Wherever a method is named below, the value is a machine-learned estimate of what it would give, not a calculation or measurement. Some random noise has been added.

ML-estimated r²SCAN work of separation for lead(111) on Ti-terminated pentatitanium trisilicide (10-11) (Mn5Si3 structure) with N at a coverage of 0.83 ML between them (remark: not checked against measurements): about 0.0 J/m2.
Modelling ruthenium diboride (110) (ruthenium diboride structure) covered first with C impurities at 1.1e15 cm⁻² and then with antimony(0001) (remark: not checked against measurements) with ML-estimated r²SCAN, one finds that the relaxed interfacial work of separation is 0.1 J/m2.
The ML-estimated r²SCAN result for the film-substrate work of separation (including relaxation, with the impurity remaining on the surface where it is more stable) of the antimony(0001)-on-gallium nitride (11-20) (wurtzite structure) interface carrying C at a dose of 8.8e14 cm^-2 (remark: not checked against measurements) is about 0.1 J/m2.
[ML-estimated r²SCAN] The relaxed work of adhesion for the tungsten(110)/B-terminated ditungsten boride (001) (CuAl2 structure) boundary decorated with Cl impurities at 1.3e15 cm⁻² (remark: not checked against measurements) is about 0.9 J/m2.
Entry for ruthenium aluminide (110) on yttrium orthoaluminate (100) (orthorhombic perovskite structure) with N at 6.6 atoms per nm² trapped beneath the film (remark: not checked against measurements): ML-estimated r²SCAN interfacial work of separation = about 1.0 J/m2.
In the case of the interface between titanium nitride (001) and ruthenium monosilicide (110) (caesium chloride structure) containing Mg impurities at 1.3e15 cm⁻² (remark: this method has passed no lab check, and failed one on pairs that react), the relaxed work of adhesion from ML-estimated r2SCAN+rVV10 is 1.5 J/m2.
Density functional theory with ML-estimated r²SCAN puts the relaxed work of adhesion for indium(101) in contact with lithium fluoride (110) (rock salt structure) across an interface containing a sheet density of 5.2e14 Si atoms per cm² (remark: not checked against measurements) at about 0.4 J/m2.
At the ML-estimated r2SCAN+rVV10 level, the relaxed adhesion energy (work per area to split the interface, minimized over which surface keeps the impurity) for copper(001) on dimolybdenum nitride (001) (anti-anatase structure) with F impurities at 1.3e15 cm⁻² where the two meet (remark: this method has passed no lab check, and failed one on pairs that react) is 1.98 J/m2.
Note on titanium nitride (001) on zirconia(-111) (baddeleyite structure) with a sheet density of 2.3e14 F atoms per cm² where the two meet (remark: this method failed a lab check: a work of adhesion's change between two substrates): impurity-modified work of separation with ML-estimated r2SCAN+rVV10 is about 1.3 J/m2.
Entry for the palladium(111)-on-zinc oxide (10-10) (wurtzite structure) interface carrying 0.67 ML of Cl (remark: this method failed a lab check: a work of adhesion's change between two substrates): ML-estimated r2SCAN+rVV10 relaxed adhesion energy (work per area to split the interface, minimized over which surface keeps the impurity) = 0.80 J/m2.
Density functional theory with ML-estimated r2SCAN+rVV10 puts the work of separation (relaxed, with the impurity staying on whichever surface gives the lower energy) for an interface holding O impurities at 1.2e15 cm⁻² between rhodium(001) and calcium titanate (100) (orthorhombic perovskite structure) (remark: this method failed a lab check: a work of adhesion's change between two substrates) at about 0.4 J/m2.
This section concerns the tantalum(110)-on-hafnium oxide (001) (tetragonal zirconia structure) interface carrying 0.30 ML of S (remark: not checked against measurements), whose work of separation after relaxation in ML-estimated r²SCAN is 0.8 J/m2.
We consider strontium(111) in contact with divanadium carbide (111) (ζ-Fe2N structure) across an interface containing 2.2 atoms/nm² of S (remark: not checked against measurements), for which the ML-estimated r²SCAN relaxed separation work is about 1.6 J/m2.
For the interface between molybdenum(110) and silica(0001) (quartz structure) containing 3.6e14 atoms/cm² of Ti (remark: this method failed a lab check: a work of adhesion's change between two substrates), the ML-estimated r2SCAN+rVV10 relaxed film-substrate work of separation is 0.77 J/m2.
ML-estimated r2SCAN+rVV10 film-substrate work of separation (including relaxation, with the impurity remaining on the surface where it is more stable) for an overlayer of niobium(110) on zirconia(100) (polar orthorhombic hafnia structure) with 7.8 atoms/nm² of F at the buried interface (remark: this method failed a lab check: a work of adhesion's change between two substrates): about 1.8 J/m2.
With ML-estimated r2SCAN+rVV10, the relaxed work of separation (impurity left on the energetically preferred surface) for cobalt(0001) on N-terminated molybdenum mononitride (11-20) (δ-MoN structure) with B at 11.6 atoms per nm² where the two meet (remark: this method has passed no lab check, and failed one on pairs that react) is about 2.3 J/m2.
Going by ML-estimated r2SCAN+rVV10, the relaxed interfacial work of separation for molybdenum(110) deposited over F at 0.43 monolayer coverage on Co-terminated cobalt monosilicide (111) (FeSi structure) (remark: this method has passed no lab check, and failed one on pairs that react) should be 1.8 J/m2.
ML-estimated r²SCAN predicts the work of separation (relaxed separated slabs minus the joined interface, per unit area, with the impurity on its preferred side) for vanadium nitride (110) (rock salt structure) covered first with an amount of Zr equivalent to 0.68 ML and then with copper(001) (remark: not checked against measurements) to be 3.5 J/m2.
